| crystal | symmetry | functional | effective mass (holes) [m_e] |
|---|---|---|---|
| Ca3ZnNb2O9 | Imm2 | ML-r2SCAN meta-GGA | 1.9 |
| LiCo2O4 | C2/c | ML-r2SCAN+U | 4 |
| Zr3Br4Cl2 | P3m1 | ML-r2SCAN+rVV10 | 0.7 |
| lutetium disilicate | Fd-3m | ML-r2SCAN meta-GGA | 2.3 |